rhombohedral B$_4$S$_8$Sn [R3m] was studied in ML-HSEsol, where its high-frequency dielectric constant ε$_∞$ equals 6.37.

K2AcBi3O10 [Pnn2] was studied in ML-r2SCAN meta-GGA, where its shear modulus μ equals 50 GPa.